# Neural-network predictions for real and hypothetical materials (not first-principles results)

When Sr2TiZrO6 (#12) is calculated with ML-HSE06, the electronic dipole polarizability is 16.5 Å³ per formula unit.